Neural-network predictions for real and hypothetical materials (not simulated directly)

Calculations on cubic NbPb6Ta3Ti3 (Fm-3m, No. 225) with ML-r2SCAN yield a shear modulus of 38.9 GPa.